formula, space group, system, method, remark, result
GeRuO₄, Cmmm, -, ML-r²SCAN, -, incompressibility 259 GPa
LiAc₂HO₃(011) surface, Immm, from the bulk band edges, ML-r²SCAN, -, VBM depth below vacuum 4.4 eV
Pb₂InSbTe₄, R3̄m, -, ML-r2SCAN+rVV10, -, predicted Eg 0.0 eV
amorphous In₁₆Ge₃₄Si₁₉Se₃₁, -, -, ML-r2SCAN+rVV10, a learned potential made the glass, density ρ 4.9 g/cc
YHfTaO₆, P3̄1c, -, ML-r²SCAN, -, static k value 22
CuPd(110) on LiF(001) (rock salt structure), -, -, ML-r2SCAN+rVV10 with HSE06 band edges, -, n-type SBH 6.4 eV
amorphous Zr₇As₆₃Sb₃₀, -, -, ML-r2SCAN with HSE06's shift, a learned potential made the glass; this method failed a lab check, predicted Tauc band gap 0.6 eV
Zn2MoO5, Ama2, -, ML-r²SCAN, -, high-frequency relative permittivity 3.7